Estimates, from a fitted model

# ML-estimated average atomic volume [Å³ per atom]; ML-estimated heat of formation [eV per atom]
U3PH3Se2O11, 15.61, -2.38
U5Au, 21.9, -0.06
URbHSO7 (space group Pbca, no. 61), 15.42, -2.26
Mo3U2Li2O16 (space group Pna21, no. 33), 14.95, -2.48
ordered Li1.5Na0.5ThO3, 12.76, -3.04
Na3.68PuH0.32O5, 13.00, -2.29
VTh2N2 (space group I4/mmm, no. 139), 16.76, -1.51
Rh3UC2, 13.05, -0.34
CsNpS2Si8, 21.7, -0.51
Ba2F2S3Th (space group Pnma, no. 62), 23.4, -3.10
Ti4FePu, 17.56, -0.13
TaPo, 25.4, -0.08
Ni12U2O7F22, 11.67, -2.34
AmBr3O9, 15.44, -0.66
ThAg2Pd2Se4 (space group C2/m), 21.9, -0.77
Rb4NpO5, 20.2, -2.33